These calculated values have been blurred a little, so none is exact

compound	case	method	result
monoclinic HfO2	Zr atom occupying a Hf site paired with a Cu atom at an interstitial site	approximate HSE06	energy of the +1/-1 transition below the conduction band bottom 1.03 eV
diamond cubic Si	B substituting for Si immediately neighbouring a single C interstitial	approximate HSE06	E_B (neutral) 1.59 eV